Surrogate-model predictions

## Fm-3m LiI(110) on P63/mmc LaSeF(0001)
estimated r2SCAN+rVV10 results
work of separation: 0.6 J/m2

## cubic AuZn(100)/orthorhombic NiSi(001)
estimated r2SCAN+rVV10 results
work of separation: 2.6 J/m2